Machine-learning estimates for known or invented materials:

When NaAuSe2 [P21/c] is calculated with ML-r²SCAN, quasi-harmonic to first order, the average linear CTE at room temperature (r2SCAN) is 22.9 10⁻⁶/K.
When MgAlGa$_{16}$Cu$_{3}$Se$_{16}$ [No. 143] is calculated with ML-DFT-r2SCAN, the clamped-ion permittivity ε$_{∞}$ computed with the r2SCAN functional is 8.4.
We ran ML-DFT-r2SCAN on Sc$_{2}$Ta$_{3}$Al [No. 194] and found that its unscreened plasma frequency is 2.78 eV.
When the single-layer MoSSe (Se side down)/Ru (10$\bar{1}$0) interface is calculated with ML-r²SCAN+rVV10, the unrelaxed work of separation W$_{sep}$ is 1.50 J/m².
When AcScO$_{3}$ [No. 221] is calculated with ML-DFT-r2SCAN, the static dielectric constant is 54.1.
We ran ML-HSE06 + spin-orbit coupling on the Ge/Si$_{0.71875}$Ge$_{0.25}$Sn$_{0.03125}$ heterojunction (substrate: GaAs(110)) (remark: this method failed a lab check) and found that its valence band offset ΔE$_{v}$ (positive if lower in Si$_{0.71875}$Ge$_{0.25}$Sn$_{0.03125}$) is 0.42 eV.
When the (11$\bar{3}$) face of Zr$_{3}$SiPtI$_{2}$Cl$_{12}$ [No. 12] is calculated with ML-r²SCAN+rVV10, the ionisation energy is 6.36 eV.
We ran ML-r²SCAN with HSE06's shift on amorphous Ge59Ba31Ca10 oxide (remark: a learned potential made the glass; this method failed a lab check) and found that its estimated Tauc gap is 4.58 eV.
We ran ML-DFT-r2SCAN on the neutral V$_\text{Ca}$ defect in CaSc$_{3}$Mg$_{2}$ [No. 187] (under calcium-rich conditions) and found that its formation energy is 1.46 eV.
We ran ML-HSE06, on the structure from r²SCAN on CaGd$_{2}$O$_{4}$ [No. 62] and found that its HSE06 electronic dielectric constant is 3.86.
When K0.5Na0.5SbO3/KTa0.5Nb0.5O3 on Ba0.5Pb0.5TiO3(001) is calculated with an ML model of a dielectric-dependent hybrid + spin-orbit coupling (remark: this method failed a lab check), the conduction band offset ΔE$_{c}$ (positive if lower in K$_{0.5}$Na$_{0.5}$SbO$_{3}$) is 1.62 eV.
When KNaNd2Zn2Te6 [C2/c] (at 300 K) is calculated with ML-r²SCAN+rVV10, the phonon thermal conductivity of the isotopically pure crystal is 0.70 W m-1 K-1.
We ran ML-DFT-r2SCAN on the (11-23) surface of Ca2Pt7Al3 [P-6m2] and found that its specific surface energy is 1.53 J/m².
We ran ML-r²SCAN+rVV10 on the Nb$_{2}$SiTe$_{4}$ homobilayer (remark: this method failed a lab check) and found that its separation energy per unit area is 0.327 J/m².
When V5Sb [Cmmm] is calculated with ML-DFT-r2SCAN, the unscreened plasma frequency is 2.79 eV.
We ran ML-DFT-r2SCAN on Na2UTe2O10 [C2/m] and found that its estimated band gap is 2.42 eV.
We ran ML-DFT-PBEsol on the (10-14) surface plane of Pr4EuN5 [R-3m] and found that its specific surface energy is 0.92 J/m².
When Sr$_{2}$ZnSiS$_{5}$ [No. 9] is calculated with ML-DFT-r2SCAN, the mean linear CTE at room temperature is 15.4 10⁻⁶/K.
We ran ML-r²SCAN+rVV10 with HSE06 band edges on the O$_\text{Cl}$ defect in hydrohalite (NaCl·2H$_{2}$O) (in the growth regime where the defect forms most readily) (remark: further charges may be stable) and found that its formation energy (E$_{F}$ = E$_{g}$/2) is 1.49 eV.
When the (301) face of Mn$_{4}$Co$_{5}$ [No. 139] is calculated with ML-DFT-r2SCAN, the specific surface energy is 2.21 J/m².
When K2UBr2Cl4 [Cm] is calculated with ML-DFT-HSE06, the estimated band gap is 3.25 eV.
When the N$_\text{O}$ defect in strontium molybdate(VI) (SrMoO$_{4}$) [No. 88] is calculated with ML-r²SCAN with HSE06 band edges (remark: further charges may be stable), the (0/1-) charge transition level above the VBM is 2.44 eV.
We ran ML-HSE06 + spin-orbit coupling on the GaAsSb (Sb content 87.5%)/ZnTe heterojunction (substrate: GaSb(001)) (remark: this method failed a lab check) and found that its valence band offset ΔE$_{v}$ (positive if lower in ZnTe) is 0.70 eV.
When KHfVO3 [Pc] is calculated with ML-DFT-r2SCAN, the formation energy per atom is -2.66 eV/atom.
We ran ML-r²SCAN+rVV10 on R-3m LiRhO2(10-14) on Fdd2 PdF4(100) (remark: this method failed a lab check) and found that its work of separation per unit area is 2.48 J/m².
When SrSn3Ge4F24 [C2/m] is calculated with ML-DFT-HSE06, the high-frequency relative permittivity is 2.42.
We ran ML-r²SCAN, quasi-harmonic to first order on ZrCeN [No. 129] and found that its average linear CTE at room temperature (r2SCAN) is 7.2 10⁻⁶/K.
We ran ML-r²SCAN+rVV10 on hexagonal WC (10$\bar{1}$0) on top of orthorhombic YAlO$_{3}$ (100) (remark: this method failed a lab check) and found that its work of separation per unit area is 1.30 J/m².
When the Sr$_\text{Ba}$ defect in Ruddlesden–Popper Ba$_{3}$Zr$_{2}$O$_{7}$ is calculated with ML-r²SCAN with HSE06 band edges (remark: further charges may be stable), the (1+/0) charge transition level above the VBM is 0.70 eV.
When Mn$_{4}$Ge$_{7}$ [No. 116] is calculated with ML-DFT-r2SCAN, the electron effective mass is 1.84 m0.
When the In$_{0.125}$Al$_{0.875}$As$_{0.9375}$Sb$_{0.0625}$/Zn$_{0.5}$Mg$_{0.5}$Se$_{0.625}$Te$_{0.375}$ heterojunction (substrate: GaAs(001)) is calculated with ML-HSE06 + spin-orbit coupling (remark: this method failed a lab check), the conduction band offset ΔE$_{c}$ (positive if lower in In$_{0.125}$Al$_{0.875}$As$_{0.9375}$Sb$_{0.0625}$) is 0.13 eV.
When CaPuB$_{2}$Mo$_{2}$P$_{2}$ [No. 65] is calculated with ML-DFT-r2SCAN, the unscreened plasma frequency is 2.30 eV.